Machine-learning estimates, not calculations

## trigonal Sc2C (0001)/orthorhombic NiSi (111)
surrogate r2SCAN+rVV10 results
W_sep: 3.52 J/m^2

## CuZn (110)–ZrSi (210) interface
surrogate r2SCAN+rVV10 results
remark: this method has passed no lab check, and failed one on pairs that react
W_sep: 2.64 J/m^2